Estimates from a network trained on simulations for real and hypothetical materials (not first-principles results):

Zn2In2S5 [R3m] was studied in ML-r2SCAN and r2SCAN+rVV10, where its ionic dielectric constant equals 5.4. RhV(As2O7)2 [P1] was studied in ML-r2SCAN+U and HSE06, where its ionic dielectric constant equals 6.8. Sr2MgSi2O7 [#15] was studied in ML-r²SCAN, where its ionic dielectric constant equals 5.6. Within ML-r²SCAN, BeZn3Cd4Se8 [#33] is found to have an ionic dielectric constant of 3.38. Within ML-r2SCAN and r2SCAN+rVV10, Cd4Te3S [#215] is found to have an ionic dielectric constant of 3.46. Within ML-r²SCAN, Tl2Mo3O12 [#15] is found to have an ionic dielectric constant of 10.7. Within ML-r2SCAN and r2SCAN+rVV10, Nb3Tl9Se4S8 [#6] is found to have an ionic dielectric constant of 11.7. Within ML-r²SCAN, Sc3Si6N11 [#217] is found to have an ionic dielectric constant of 11.0. Sr2HfMgMn2Bi2P2 [P1] was studied in ML-r2SCAN and r2SCAN+rVV10, where its ionic dielectric constant equals 8.2. Within ML-r²SCAN, CsC2AsH6S2 [#15] is found to have an ionic dielectric constant of 1.63. Within ML-r²SCAN, La2SiO4Se [#57] is found to have an ionic dielectric constant of 16.9. Within ML-r2SCAN+U and HSE06, Mg3Sc3Ga7Ni4O22 [#23] is found to have an ionic dielectric constant of 7.0. Within ML-r²SCAN, La(SeO3)F [#68] is found to have an ionic dielectric constant of 6.9. Within ML-r²SCAN, ZnCr2Se2S2 [#7] is found to have an ionic dielectric constant of 2.79. MgZnTeSe6 [#163] was studied in ML-r2SCAN+U and HSE06, where its ionic dielectric constant equals 20.9. KLiLaNbO5 [#1] was studied in ML-r²SCAN, where its ionic dielectric constant equals 15.1. Ba2AsF [#5] was studied in ML-r2SCAN and r2SCAN+rVV10, where its ionic dielectric constant equals 11.6. Mg2InTaO6 [#14] was studied in ML-r²SCAN, where its ionic dielectric constant equals 24.3. Within ML-r2SCAN+U and HSE06, HfTaVO6 [P42nm] is found to have an ionic dielectric constant of 26.8. Within ML-r²SCAN, Cu2MgSnSeS3 [#20] is found to have an ionic dielectric constant of 2.16. Within ML-r²SCAN, KMgBO3 [P213] is found to have an ionic dielectric constant of 3.56. Sr3BeS4 [#65] was studied in ML-r2SCAN and r2SCAN+rVV10, where its ionic dielectric constant equals 7.1. KBa3BiTe2 [#9] was studied in ML-r²SCAN, where its ionic dielectric constant equals 7.2. MgAs2F12 [#2] was studied in ML-r2SCAN and r2SCAN+rVV10, where its ionic dielectric constant equals 2.11.